Predictions of a model fitted to DFT for real and hypothetical materials (not simulated directly)

With ML-r²SCAN+rVV10, we obtain for CsKAgSeCl (Cmc21) a hole mass of 0.89 m_e. With ML-r²SCAN+rVV10, we obtain for H$_{33}$C$_{32}$N$_3$O$_{10}$ (Pm) a hole mass of 10.6 m_e.